Rough figures, taken from calculations and perturbed at random.

For Ca on Al's site next to Ga on Al's site in wurtzite AlN (P63mc), the binding energy E_b for Ca_{Al}^{+} + Ga_{Al}^{0} -> (Ca_{Al}-Ga_{Al})^{+} (> 0 is attractive) at the approximate r2SCAN level of theory is about -0.05 eV.
Note that the approximate r2SCAN binding energy E_b for Al_{Si}^{-} + S_{O}^{+} -> (Al_{Si}-S_{O})^{0} (> 0 is attractive) for Al on Si's site next to S on O's site in α-quartz SiO2 (P3221) is about 1.6 eV.
For the magnesium-aluminum pair (Mg_{Si}–Al_{Si}) in β-Si3N4, the binding energy E_b for Al_{Si}^{0} + Mg_{Si}^{0} -> (Al_{Si}-Mg_{Si})^{0} (> 0 is attractive) expected from approximate HSE06 is about 0.6 eV.
Approximate PBE0 | the gallium-gallium pair (Ga_{Ge}–Ga_{Ge}) in rutile GeO2 (P42/mnm) | binding energy E_b for Ga_{Ge}^{0} + Ga_{Ge}^{0} -> (Ga_{Ge}-Ga_{Ge})^{0} (> 0 is attractive) | about 0.53 eV
This section concerns the magnesium-carbon pair (Mg_{Al}–C_{Al}) in alpha-Al2O3 (R-3c), whose binding energy E_b for C_{Al}^{+} + Mg_{Al}^{-} -> (C_{Al}-Mg_{Al})^{0} (> 0 is attractive) in approximate HSE06 is 0.79 eV.
With approximate HSE06, the binding energy E_b for p-type limit, E_F = E_v (> 0 is attractive) for Hf on Si's site next to a vacancy of Si in beta-Si3N4 (P63/m) (remark: Hf_Si–v_Si(0) can rearrange into a lower defect; the host may rearrange around Hf_Si–v_Si(0); Hf_Si–v_Si can rearrange into a lower defect; v_Si can rearrange into a lower defect) is about 1.79 eV.
Question: For Ge on La's site next to a vacancy of La in hexagonal La2O3 (P-3m1) (remark: the host may rearrange around Ge_La–v_La(0); Ge_La–v_La can rearrange into a lower defect; the host may rearrange around v_La(-1)), what is the binding energy E_b for Ge_{La}^{+} + V_{La}^{-} -> (Ge_{La}-V_{La})^{0} (> 0 is attractive) in approximate HSE06? Answer: 0.21 eV.
With approximate PBE0, the binding energy E_b for Zn_{Sn}^{-} + Zn_{Sn}^{0} -> (Zn_{Sn}-Zn_{Sn})^{-} (> 0 is attractive) for the zinc-zinc pair (Zn_{Sn}–Zn_{Sn}) in rutile SnO2 (P42/mnm) (remark: the host may rearrange around Zn_Sn–Zn_Sn(-1)) is about 1.55 eV.
The binding energy E_b for Ga_{As}^{0} + N_{As}^{0} -> (Ga_{As}-N_{As})^{0} (> 0 is attractive) that approximate HSE06 assigns to the nitrogen-gallium pair (N_{As}–Ga_{As}) in GaAs is 0.78 eV.
For reference, the approximate HSE06 binding energy E_b for n-type limit, E_F = E_c (> 0 is attractive) for the silicon-aluminum pair (Si_{Hf}–Al_{Hf}) in o-HfO2 (Pca21) is 0.34 eV.
Approximate PBE0 | Hf on La's site next to a vacancy of O in hexagonal La2O3 (P-3m1) | binding energy E_b for Hf_{La}^{+} + V_{O}^{+} -> (Hf_{La}-V_{O})^{2+} (> 0 is attractive) | 0.28 eV
Here the binding energy E_b for Fermi level at the host's own trapped hole's level (> 0 is attractive) for N on O's site next to N on O's site in hexagonal La2O3 (P-3m1) (remark: the host may rearrange around N_O–N_O(+8); N_O–N_O(+8) may not be converged; the host may rearrange around N_O(+7); N_O(+7) may not be converged; a level of N_O–N_O may be missing) is given by approximate HSE06 as about -3.56 eV.
Density functional theory with approximate PBE0 puts the binding energy E_b for F_{O}^{0} + Sc_{Hf}^{-} -> (F_{O}-Sc_{Hf})^{-} (> 0 is attractive) for F on O's site next to Sc on Hf's site in monoclinic HfO2 (P21/c) at 0.48 eV.
